cubic Mg3P2, Si(P) by ML-DD-RSH-CAM (remark: further charges may be stable) → acceptor level (0/-) above E_v 1.20 eV